Surrogate-model predictions for real and hypothetical materials.

formula  symmetry  method  predicted Eg (direct) [eV]
AlBO3  P212121, No. 19  ML-HSEsol  8.18